ML-r2SCAN gives amorphous Mg70Ga30 oxynitride with 21% N (remark: a learned potential made the glass) a ΔE_form of -2.15 eV atom⁻¹. ML-r2SCAN predicts that Au1 Ge2 Ru4 Sr1 [P4/mmm] has a bulk modulus of 125 GPa. ML-DD-r2SCANH with spin-orbit coupling predicts that Br2 K1 Li3 S1 [Pm-3m] has a predicted bandgap energy of 5.74 eV. ML-r2SCAN+rVV10 predicts that TiB (101) with a Cu3Au (111) overlayer (remark: this method failed a lab check) has an interfacial work of separation of 3.24 J/m^2. ML-HSE06 with spin–orbit coupling predicts that the interface of GaSb0.9375As0.0625 with In0.125Al0.6875Ga0.1875As0.375P0.625, strained to GaAs (001) (remark: this method failed a lab check) has a conduction band discontinuity ΔEc (positive if higher in In0.125Al0.6875Ga0.1875As0.375P0.625) of -0.12 eV. ML-r2SCAN+rVV10 gives K3AsTe3 [C2/c] a bulk modulus of 14.6 GPa. ML-r2SCAN+rVV10 gives the Bi1 Na1 Te2(010) surface [Pmn21] a VBM depth below vacuum of 5.07 eV. an ML model of a learned potential gives amorphous 75.8SiO2·17.4Al2O3·6.8Y2O3 a mass density of 2.65 g cm⁻³. ML-r2SCAN gives As6 Mg4 Ni6 Pt1 [Im-3m] a predicted bandgap energy of 0.00 eV. ML-r2SCAN with HSE06 band edges gives a C_{P} center in zinc tetraphosphide [P41212] (in the growth limit that most favours this defect) (remark: further charges may be stable) a formation energy ΔEf with the Fermi level at the center of the bandgap of 1.70 eV. ML-r2SCAN+rVV10 gives Cl1 Lu2 O12 Pr5 Zr1 [C2/m] a bulk modulus of 119 GPa. ML-r2SCAN with hybrid band edges predicts that GaAs with an a-Sr0.7Ge0.3O1.3 overlayer (remark: a learned potential made the glass; this method failed a lab check) has a conduction-band offset ΔEc (Sr0.7Ge0.3O1.3 relative to GaAs) of 1.40 eV.